Surrogate-model predictions

formula, theory, remark, result
hexagonal SrAg5(11-21)/monoclinic InNbO4(010), estimated r²SCAN+rVV10, this method failed a lab check: work of separation, ideal work of separation (W_sep) 1.3 J/m2
cubic LaMg2(100)/cubic NaI(110), estimated r²SCAN+rVV10, this method failed a lab check: work of separation, ideal work of separation (W_sep) 0.5 J/m2
cubic ScPt(110)/hexagonal BeO(11-20), estimated r²SCAN+rVV10, this method failed a lab check: work of separation, ideal work of separation (W_sep) 0.8 J/m2
orthorhombic Cu3Ge(100)/tetragonal BAsO4(100), estimated r²SCAN+rVV10, this method failed a lab check: work of separation, ideal work of separation (W_sep) 0.4 J/m2
hexagonal Lu(10-11)/hexagonal CaAgP(10-10), estimated r²SCAN+rVV10, this method failed a lab check: work of separation, ideal work of separation (W_sep) 2.7 J/m2
tetragonal WSi2(001)/orthorhombic TlI(010), estimated r²SCAN+rVV10, this method failed a lab check: work of separation, ideal work of separation (W_sep) 0.6 J/m2
Imma BaPbO3(001) on F-43m BN(110), estimated r²SCAN+rVV10, -, ideal work of separation (W_sep) 2.4 J/m2
tetragonal ZnAl2Se4(100)/cubic SrO(100), estimated r²SCAN+rVV10, -, ideal work of separation (W_sep) 0.3 J/m2
P42/mnm CrO2(110) on F-43m SiC(110), estimated r²SCAN+rVV10, this method failed a lab check: work of separation, ideal work of separation (W_sep) 2.7 J/m2
tetragonal Zr2Si(101)/cubic YSe(100), estimated r²SCAN+rVV10, -, ideal work of separation (W_sep) 1.8 J/m2
P42/mnm CoF2(101) on P42/mnm SnO2(100), estimated r²SCAN+rVV10, -, ideal work of separation (W_sep) 1.6 J/m2
orthorhombic Cu3Sn(001)/cubic Fe(110), estimated r²SCAN+rVV10, -, ideal work of separation (W_sep) 3.1 J/m2
P42/mmc PtS(101) on F-43m GaN(110), estimated r²SCAN+rVV10, -, ideal work of separation (W_sep) 1 J/m2
cubic CoAl(110)/orthorhombic CuSe2(101), estimated r²SCAN+rVV10, -, ideal work of separation (W_sep) 2 J/m2
orthorhombic ScGe2(010)/orthorhombic Zr2Se(100), estimated r²SCAN+rVV10, -, ideal work of separation (W_sep) 2.1 J/m2
film of Na(110) on TaC(110), estimated r²SCAN+rVV10, "this method has passed no lab check, and failed one on pairs that react", separation work 1.8 J/m2